TaLi7O6 (space group R3, No. 146), C-for-O substitution (CO) / ML-r²SCAN with HSE06 band edges (remark: further charges may be stable) / (+1/0) donor level above the valence band: 2.86 eV
ScTaO4 (space group P2/c), (010) surface / ML-r2SCAN / valence band maximum below the vacuum level: 7.37 eV
Ag3Ga6MnSr3Ge3 (space group Pmmn, No. 59) / ML-r2SCAN / predicted band gap: 0.00 eV
palladium sulfide (PdS) (space group P4_2/mmc, No. 131) / an ML model of an optimally tuned hybrid with spin-orbit coupling / predicted band gap: 0.89 eV
Sr2CuScO4 (space group P4/mmm) / ML-r²SCAN+rVV10 / predicted band gap: 2.47 eV
Mg3GaN3 (space group P-1), Li on Mg's site / ML-HSE06 (remark: further charges may be stable) / (0/-1) acceptor level above the valence band: 0.61 eV
Fe6CrC2O11 (space group P2_1/c, No. 14) / ML-r²SCAN+U / bulk modulus B0: 137 GPa
non-crystalline Al0.52B0.25Y0.23OxNy (N/(N+O) = 0.48) / ML-r²SCAN+rVV10 (remark: a learned potential made the glass) / Young modulus: 136 GPa
Pt3Tc3YO7 (space group R3m, No. 160), (20-25) slab / ML-r2SCAN / vacuum work function: 4.55 eV
BiOCl(001) [P4/nmm]/Cu2ZnGeSe4(001) [I-42m] interface / ML-r²SCAN+rVV10 with HSE06 band edges / VBO (film − the substrate): -3.28 eV
Ta5NaRb4O15 (space group Pm, No. 6) / ML-r²SCANh / electronic dielectric constant: 4.33
C8H20S2Si2 (space group P-1) / ML-r²SCAN+rVV10 / electron band mass: 1.56 m_0